Estimates, from a fitted model

# ML-estimated formation enthalpy [eV/at.]; ML-estimated polycrystalline shear modulus [gigapascals]; ML-estimated melting temperature T_m [kelvin]; ML-estimated Debye temperature θ_D [K]; ML-estimated bulk modulus B [gigapascals]
Mn2TlGa2Co4 is -0.13 56 1300 310 125
Rh2SO6 is -1.1 53 1200 410 119
GdCl3O9 is -0.77 14.6 590 270 34.2
Sb3PtI9Br2Cl24 is -0.53 5.1 390 120 9.9
AgFeBr2Cl is -0.76 8.9 710 150 21.4
NiAg2I2Br2 is -0.43 7.8 720 120 20.6
LaH2.784Cl0.116 is -0.72 36.2 1300 370 59
Rh3Os is 0.01 174 2200 460 295
Li2CuCl4 is -1.6 11.2 650 250 25.9
Ge0.83Pt0.17 is -0.19 48.2 860 310 110
PtH is 0.09 51 1000 260 215
Rb2BeRh2F10 is -2.5 21.6 920 290 37.2
Fe2Ge is -0.08 50 1200 360 155
Ce6MnO13 (R-3) is -3.6 71 2400 430 184
PtNa2Br4 is -1.2 7.8 700 150 15.1
AgPt2Te3 is -0.26 23.3 1200 180 70